Estimated by a model fitted to DFT

With ML-r²SCAN+rVV10, we obtain for P63/mmc Ti2GaC(0001) on P63mc GaN(0001)B (remark: this method failed a lab check: work of separation) a work of separation of 4.7 J/m².
Calculations on Pb(111) on LaOCl(001) (matlockite structure) with ML-r²SCAN+rVV10 (remark: this method failed a lab check: a work of adhesion's change between two substrates) yield a work of separation of 0.3 J/m².
With ML-r²SCAN+rVV10, we obtain for a film of Fm3̄m Au(110) on Fd3̄m LiGa(110) a work of separation of 2.3 J/m².
Calculations on a film of Im3̄m Na(110) on I4/mcm Hf₂Ge(101) with ML-r²SCAN+rVV10 yield a work of separation of 1 J/m².
Calculations on Pnma YScO3(100) on Cmc21 Bi2SiO5(110) with ML-r²SCAN+rVV10 yield a work of separation of 1.3 J/m².
Calculations on a film of Pm3̄m VRh₃(100) on Fm3̄m AgCl(110) with ML-r²SCAN+rVV10 (remark: this method failed a lab check: work of separation) yield a work of separation of 2 J/m².
Calculations on a film of Pm3̄m Ni₃Si(100) on Pn3̄m Ag₂O(100) with ML-r²SCAN+rVV10 (remark: this method failed a lab check: work of separation) yield a work of separation of 3.7 J/m².
With ML-r²SCAN+rVV10, we obtain for a film of Cmc2₁ Rb₂Se₃(110) on Fd3̄m Si(111) a work of separation of 0.8 J/m².